| compound | method | remark | Young's modulus of elasticity [GPa] |
|---|---|---|---|
| non-crystalline (SnO$_2$)$_{0.532}$(Ga$_2$O$_3$)$_{0.266}$(HfO$_2$)$_{0.203}$ | ML-r²SCAN+rVV10 | a learned potential made the glass | 132 |
| non-crystalline Si$_{18}$Te$_{26}$Se$_6$S$_{50}$ (at.%) | ML-r²SCAN+rVV10 | a learned potential made the glass | 14.1 |